These calculated values have been blurred a little, so none is exact

{"formula": "monoclinic HfO2", "sg": "P21/c", "case": "Mg on Hf's site next to Mg on Hf's site", "xc": "approximate DFT-HSE06", "remark": "the host may rearrange around Mg_Hf–Mg_Hf(+1); a lower state of Mg_Hf–Mg_Hf(+1) may be missing; the host may rearrange around Mg_Hf–Mg_Hf(0)", "transition level below conduction band (+1/0) [eV]": 5.43}
{"formula": "alpha-aluminum(III) oxide", "case": "pair made of C replacing Al and Zn replacing Al", "xc": "approximate DFT-HSE06", "remark": "C_Al–Zn_Al(-3) has rearranged away from the named sites; the host may rearrange around C_Al–Zn_Al(-3)", "transition level below conduction band (-2/-3) [eV]": 2.05}
{"formula": "wurtzite gallium mononitride", "sg": "No. 186", "case": "pair made of Ca replacing Ga and P replacing N", "xc": "approximate DFT-HSE06", "remark": "Ca_Ga–P_N can rearrange into a lower defect", "transition level above valence band (+1/0) [eV]": 1.09}
{"formula": "monoclinic zirconium(IV) oxide", "sg": "No. 14", "case": "pair made of F replacing O and Ga replacing Zr", "xc": "approximate DFT-HSE06", "remark": "the host may rearrange around F_O–Ga_Zr(+2)", "transition level above valence band (+2/+1) [eV]": 0.44}